Estimates, from a fitted model

# ML-estimated IP [electronvolts]; ML-estimated Debye temperature [K]
Ba$_{0.98}$Ca$_{0.03}$AgSb | 3.58 220
Ge$_{2}$S$_{3}$ | 6.18 222
BaCoSeF | 3.98 248